Learned estimates of DFT results for materials that may not exist (not calculations)

NaCuMgCdS4 (Pc) / ML-HSE06 / estimated band gap E_g: 0.64 eV
tetragonal Ba₃GeO₅ (I4/mcm, tetragonal) / ML-HSE06 / estimated band gap E_g: 4.45 eV
tetragonal Nd(HCO₂)(CaO₄)·H₂O (P4₁, tetragonal) / ML-HSE06 (remark: 4f levels left out) / estimated band gap E_g: 6.82 eV
C22H34Al2N2 (P-1) / ML-HSE06 / estimated band gap E_g: 3.18 eV
monoclinic CaBO₃ (C2/c, monoclinic) / ML-HSE06 / estimated band gap E_g: 5.97 eV
monoclinic Ir₂HfB₂ (Cc, monoclinic) / ML-HSE06 / estimated band gap E_g: 0.00 eV
rhombohedral Pu₇Br₁₂Cl (R-3, rhombohedral) / ML-HSE06 / estimated band gap E_g: 0.05 eV
Na2GeS3 (P21/c) / ML-HSE06 / estimated band gap E_g: 3.61 eV
CuC3N3H4Br (P-1) / ML-DD-r2SCANH with spin-orbit coupling / estimated band gap E_g: 4.90 eV
monoclinic AlInAg₂Se₂S₂ (C2, monoclinic) / ML-HSE06 / estimated band gap E_g: 1.83 eV
triclinic V₂Nb₆Sr₃Ba₉O₃₂ (P1, triclinic) / ML-HSE06 / estimated band gap E_g: 4.22 eV
BaLaGa3O7 (Cmm2) / ML-HSE06 / estimated band gap E_g: 5.06 eV